None of the values below was calculated or measured; each is a machine-learned estimate of what the named method would yield. Some random noise has been added.

As for interstitial Au at the SiGe(001) face beneath a layer of ErSi (remark: an idealized interface), the segregation energy (dopant energy at the best interface site minus that inside the semiconductor) with ML-predicted r2SCAN comes out at about -3.47 eV.
For CuAu(101) on C49-type TiSi2(010) with 3.2e14 atoms/cm² of Si where the two meet (remark: not checked against measurements), the ML-predicted r2SCAN relaxed interfacial work of separation is about 2.2 J/m².
In the case of the Cl-on-O substitution and one Cr atom in an interstitial position on neighbouring sites in zircon, ZrSiO4, the defect-pair binding energy (all species neutral, positive for attraction) from ML-predicted HSE06 is about -0.62 eV.
The table lists the ML-predicted r2SCAN+rVV10 relaxed work of adhesion for the Mo(110)/rock salt-type ZrN(110) junction incorporating 2.3 C atoms per square nanometre (remark: this method has passed no lab check, and failed one on pairs that react) as 3.5 J/m2.
In the case of Mg substituting for Si in the interfacial region of amorphous Y0.8Ta0.2O1.7/SiGe3(001) (remark: an idealized interface; a learned potential made the glass), the segregation energy (minimum dopant energy over interface sites minus its energy within the semiconductor) from ML-predicted r2SCAN is about -1.7 eV.
We report the ML-predicted r2SCAN interface segregation energy (referenced to the dopant inside the semiconductor, negative if the best interface site attracts it) for the Ag (fcc)/Ge(001) interface with Sn at a site normally held by Ge (remark: an idealized interface) as about -0.1 eV.
What does ML-predicted r2SCAN give for the work of separation of BaO-ended BaSnO3(001) (cubic perovskite structure) covered first with S at a coverage of 0.44 ML and then with Ir(111) (remark: not checked against measurements)? 0.03 J/m².
Note on a dopant-vacancy complex of composition As3GaV in Ge (Fd-3m): total binding energy (fully separated minus clustered, neutral charge states throughout) with ML-predicted HSE06 is about 5.4 eV.
The ML-predicted r2SCAN+rVV10 number for the relaxed separation work (lower of the values for leaving the impurity on the film or on the substrate) of Ir(001) on ZrO2-ended cubic perovskite-type BaZrO3(001) with Cl at 2/3 monolayer coverage trapped beneath the film (remark: this method failed a lab check: a work of adhesion's change between two substrates) is about 0.8 J/m².
When an extra Pt atom between lattice sites sitting between the V film and the Ge(001) surface (remark: an idealized interface) is treated with ML-predicted r2SCAN, the segregation energy (best interface site versus semiconductor bulk, negative values favour pile-up) is -3.3 eV.
ML-predicted r2SCAN predicts the interfacial segregation energy for interstitial Pt at the junction of YIn3 and Si(110) (remark: an idealized interface) to be -2.7 eV.
